| crystal | space group | case | theory | workfunction [eV] |
|---|---|---|---|---|
| MgGaGe | Cmcm | (010) surface | ML-r²SCAN+rVV10 | 4.07 |
| SrHf | Cmcm | (0 0 1) face | ML-GGA-PBEsol | 2.83 |
| InAuMg₂ | P4/mmm | (1 0 3) face | ML-r²SCAN | 3.88 |
| Hf3Se4 | P-1 | (01-1) surface | ML-r²SCAN | 3.73 |